Within ML-r²SCAN+rVV10, LiTcO₄·3H₂O (space group No. 186) is found to have an estimated band gap of 3.79 eV.
BaAcGaTiO₆ (space group No. 131) was studied in ML-PBE0 (remark: without LO-TO splitting), where its highest zone-center phonon frequency equals 779 cm⁻¹.
Within ML-DFT-r2SCAN, CaPb₃/GaAs(001) is found to have an interface energy of -0.01 J/m².
Within ML-DFT-HSE06, a N-on-O substitution (N_O) in RbDyO₂ (space group No. 166) (remark: further charges may be stable; 4f levels left out) is found to have a transition level above valence band (0/-1) of 2.41 eV.